Surrogate-model predictions

With estimated r²SCAN+rVV10, we obtain for K2SiF6(111) with a ZnPdF6(01-12) overlayer a work of separation (WoS) of 0.21 J/m^2.
With estimated r²SCAN+rVV10, we obtain for CuAl2(211) with a FeCo(110) overlayer a work of separation (WoS) of 4.06 J/m^2.
Calculations on CaGeN2(001) with a HfGe2(010) overlayer with estimated r²SCAN+rVV10 (remark: this method failed a lab check: work of separation) yield a work of separation (WoS) of 2.55 J/m^2.
Calculations on CuAu(101) on MgB2(10−11) (aluminium diboride structure) with estimated r²SCAN+rVV10 (remark: this method has passed no lab check, and failed one on pairs that react) yield an interfacial cleavage energy of 2.55 J/m^2.
With estimated r²SCAN+rVV10, we obtain for the interface between Ga(010) and anti-CdI2-structured Nb2C(0001) (remark: this method has passed no lab check, and failed one on pairs that react) an interfacial cleavage energy of 3.81 J/m^2.
With estimated r²SCAN+rVV10, we obtain for RbHoO2(0001) with a ZrOS(100) overlayer a work of separation (WoS) of 0.52 J/m^2.
With estimated r²SCAN+rVV10, we obtain for Ta6S(001) with a LaH2(111) overlayer a work of separation (WoS) of 2.1 J/m^2.
Calculations on C2/m Ta2Te3(20-1) on I4/mmm Pt2Si(101) with estimated r²SCAN+rVV10 yield a work of separation (WoS) of 0.88 J/m^2.
Calculations on P-6m2 WC(10-10) on R3m CsGeI3(11-20) with estimated r²SCAN+rVV10 (remark: this method failed a lab check: work of separation) yield a work of separation (WoS) of 0.43 J/m^2.
Calculations on TiTc(110) with a ZrTe3(10-1) overlayer with estimated r²SCAN+rVV10 yield a work of separation (WoS) of 2.54 J/m^2.
Calculations on Fm-3m ScB12(110) on F-43m ZnTe(110) with estimated r²SCAN+rVV10 (remark: this method failed a lab check: work of separation) yield a work of separation (WoS) of 1.42 J/m^2.
With estimated r²SCAN+rVV10, we obtain for Y3GaO6(110) with a Hf2N2S(01-11) overlayer a work of separation (WoS) of 1.15 J/m^2.
With estimated r²SCAN+rVV10, we obtain for Ni3N(11-21) with an ErMg(110) overlayer a work of separation (WoS) of 3.83 J/m^2.
Calculations on KHoS2(0001) with a Pt3Te4(0001) overlayer with estimated r²SCAN+rVV10 (remark: this method failed a lab check: work of separation) yield a work of separation (WoS) of 0.32 J/m^2.
Calculations on Ta2N(11-2-1) with a NiMnSb(100) overlayer with estimated r²SCAN+rVV10 yield a work of separation (WoS) of 3.48 J/m^2.
Calculations on cubic C(100) with a CuSe2(001) overlayer with estimated r²SCAN+rVV10 (remark: this method failed a lab check: work of separation) yield a work of separation (WoS) of 1.52 J/m^2.
With estimated r²SCAN+rVV10, we obtain for AlInAs2(100) [zincblende (110)] with a HfC(100) overlayer (remark: this method failed a lab check: work of separation) a work of separation (WoS) of 1.38 J/m^2.
Calculations on Cr3C2(001) with a Ta2N(10-10) overlayer with estimated r²SCAN+rVV10 yield a work of separation (WoS) of 4.56 J/m^2.
With estimated r²SCAN+rVV10, we obtain for NiAl(110) on Al-ended V2AlC(0001) (211 MAX structure) (remark: this method has passed no lab check, and failed one on pairs that react) an interfacial cleavage energy of 3.09 J/m^2.
With estimated r²SCAN+rVV10, we obtain for F-43m GaAs(110) on I-4 ZnAl2Te4(100) a work of separation (WoS) of 0.28 J/m^2.
With estimated r²SCAN+rVV10, we obtain for HfH2(101) with a HfSi2(021) overlayer a work of separation (WoS) of 2.22 J/m^2.
With estimated r²SCAN+rVV10, we obtain for PtS(101) with a BaSnO3(110) overlayer a work of separation (WoS) of 1.14 J/m^2.
Calculations on AgI(110) with a ZrB2(10-11) overlayer with estimated r²SCAN+rVV10 (remark: this method failed a lab check: work of separation) yield a work of separation (WoS) of 1.15 J/m^2.
With estimated r²SCAN+rVV10, we obtain for Sc3InN(110) with a ZrMo2(110) overlayer a work of separation (WoS) of 3.1 J/m^2.